Surrogate-model predictions

At the ML-predicted r²SCAN+rVV10 level, I4/mcm W2B(211) on I4/mmm WSi2(101) shows a work of separation of 4.41 J/m^2.
According to ML-predicted r²SCAN+rVV10, HfS₃(001) [P2₁/m] covered by MoP(101̄1) [P6̄m2] (remark: this method failed a lab check: work of separation) has a work of separation of 1.24 J/m^2.
At the ML-predicted r²SCAN+rVV10 level, SiO₂(001) (α-cristobalite type) with a Mo(110) overlayer (remark: this method failed a lab check: a work of adhesion's change between two substrates) shows a work of separation of 2.4 J/m^2.
According to ML-predicted r²SCAN+rVV10, ScAuSn(110) [F4̄3m] covered by CaGeN₂(001) [I4̄2d] has a work of separation of 2.05 J/m^2.
At the ML-predicted r²SCAN+rVV10 level, Pd₂Ge(101̄0) [P6̄2m] covered by Ta₄N₅(001) [I4/m] shows a work of separation of 2.32 J/m^2.
At the ML-predicted r²SCAN+rVV10 level, P-3m1 CaMg2As2(10-11) on I4/mmm Ca4As2O(101) shows a work of separation of 1.38 J/m^2.
According to ML-predicted r²SCAN+rVV10, Na₃OCl(110) [Pm3̄m] covered by GdAlO₃(001) [Pnma] has a work of separation of 1.1 J/m^2.
At the ML-predicted r²SCAN+rVV10 level, ZnPtF₆(011̄2) [R3̄] covered by C(110) [Fd3̄m] shows a work of separation of 0.99 J/m^2.
According to ML-predicted r²SCAN+rVV10, KSnAs(101̄0) [P6₃mc] covered by Sr₂NI(112̄0) [R3̄m] has a work of separation of 0.73 J/m^2.
At the ML-predicted r²SCAN+rVV10 level, BaAgSb(0001) [P6₃/mmc] covered by MoO₂(100) [P4₂/mnm] (remark: this method failed a lab check: work of separation) shows a work of separation of 0.9 J/m^2.
At the ML-predicted r²SCAN+rVV10 level, Ag₂BaSnS₄(010) [I222] covered by KSmS₂(0001) [R3̄m] shows a work of separation of 0.3 J/m^2.
According to ML-predicted r²SCAN+rVV10, W(110) [Im3̄m] covered by ZrPtGe(100) [Pnma] has a work of separation of 3.93 J/m^2.